A fitted model's guesses

Q: What does ML-r2SCAN+rVV10 with HSE06 band edges give for I4/mmm Ba2ZnN2(110) on a Fm-3m Tl2PtCl6(111) substrate?
A: The VBO (Ba$_{2}$ZnN$_{2}$ relative to Tl$_{2}$PtCl$_{6}$) is 1.72 eV.

Task: estimate the ML-hybrid DFT (HSE06) result for TbCoH3 (Cmcm) (remark: 4f levels left out).
Answer: estimated bandgap energy 0.04 eV

Task: estimate the ML-r2SCAN+U result for HgBiTe$_{2}$O$_{9}$ (P$\bar{1}$, no. 2).
Answer: estimated bandgap energy 1.18 eV

Q: What does ML-DFT (r2SCAN) give for amorphous zinc titanium niobium oxide (Ti/(Zn+Ti+Nb) = 0.29, Nb/(Zn+Ti+Nb) = 0.12) (remark: a learned potential made the glass)?
A: The static dielectric constant is 20.3.